Surrogate-model predictions for materials that may not exist

## amorphous (SiO₂)₀.₈₅₉(Al₂O₃)₀.₀₈₇(MgO)₀.₀₅₄
ML-r2SCAN meta-GGA results
remark: a learned potential made the glass
ΔEf: -2.9 eV per atom

## SiO₂ with an AgHf overlayer
ML-r2SCAN meta-GGA results
remark: a learned potential made the glass
unrelaxed Wad: 0.8 J m-2

## Cu2AgAu3 [P4/mmm]
ML-r2SCAN meta-GGA results
modulus of elasticity in shear: 28 GPa

## Y₄HoZn₂AgS₁₀ (100) surface [I4₁md], from the bulk band edges
ML-HSE06 hybrid DFT results
remark: 4f levels left out
valence band maximum below the vacuum level: 5.6 eV

## Zr₂Zn₃FeB₂Ir₅Pd (201) surface [P4/mbm]
ML-BEEF-vdW, on RPBE's structures results
O adsorption energy (BEEF-vdW): -1.2 eV

## HfO₂ with a Ni₃La overlayer, with 2 O/nm² at the interface
ML-r2SCAN meta-GGA results
remark: a learned potential made the glass; this method failed a lab check
effective workfunction Φ_eff: 3.7 eV

## Cr(110) deposited on CoSi(110)
ML-r2SCAN+rVV10 results
remark: this method failed a lab check
ideal work of separation: 4.0 J m-2

## Lu₁₁In₅O₂₄ [C2]
ML-r2SCAN meta-GGA results
hole effective mass mp*: 6 m_0

## film of LiC(011) on TiSi₂(001) (Fddd)
ML-r2SCAN+rVV10 results
remark: this method failed a lab check
ideal work of separation: 1.3 J m-2

## Zr(0001)–monolayer MoSe₂ interface
ML-r2SCAN+rVV10 results
work per unit area to rigidly separate the interface: 2.2 J m-2

## CaBi₂S₄ (0001) surface [R-3m]
ML-r2SCAN meta-GGA results
valence band maximum below the vacuum level: 6.7 eV

## Zn3Zr2O7 [P21], (10-3) surface
ML-r2SCAN meta-GGA results
E_surf: 1.2 J m-2